Surrogate-model predictions

compound & system & method & stabilization energy of the pair in La_Hf(+1) + K_i(+1) → La_Hf–K_i(+2) [eV] \\
\hline
monoclinic HfO2 & nearest-neighbor pair of a K_i interstitial and lanthanum on the hafnium site & estimated HSE06 & 0.11 \\